Machine-learning estimates, not calculations

Task: estimate the ML-predicted HSE result for the (O_Hf–La_Hf) defect complex in monoclinic HfO2.
Answer: E_bind for La_Hf^{-} + O_Hf^{+} → (La_Hf-O_Hf)^{0} (> 0 is attractive) 1.16 eV

Task: estimate the ML-estimated HSE result for the (Li_i–Te_N) defect complex in wurtzite GaN.
Answer: E_bind for neutral defects (> 0 is attractive) -0.18 eV